Estimates, from a fitted model

The ML-estimated bandgap of Y2Na0.18Li0.12O2.92 equals 6.01 eV.
The ML-estimated bandgap of As1.17P0.83S3 [P2_1/c] equals 2.73 eV.
The ML-estimated bandgap of Ba0.15Mg0.85S equals 4.84 eV.
The ML-estimated bandgap of CsBaSbSe3 equals 2.52 eV.
The ML-estimated bandgap of K1.71Lu1.29EuC6O15 equals 1.93 eV.
The ML-estimated bandgap of Dy3Al0.5Si0.95Ge0.05S7 equals 2.88 eV.
The ML-estimated bandgap of Y2Se3 equals 2.11 eV.
The ML-estimated bandgap of Gd6Te3PtO8 equals 1.49 eV.
The ML-estimated bandgap of Tl0.96In0.8Sn0.04Se2 equals 1.57 eV.
The ML-estimated bandgap of NaInTe1.5Se0.5O6 [Pbca] equals 4.49 eV.
The ML-estimated bandgap of HfIrS3 equals 1.33 eV.
The ML-estimated bandgap of Nb0.7Ta0.3O2 equals 0.80 eV.
The ML-estimated bandgap of Cs6Ti3Ag6P2Se15 equals 1.57 eV.
The ML-estimated bandgap of As8I2O11 equals 3.15 eV.
The ML-estimated bandgap of In2FeS1.8Se2.2 equals 1.10 eV.
The ML-estimated bandgap of Ca2La6Tl6Sb6Se29 equals 1.75 eV.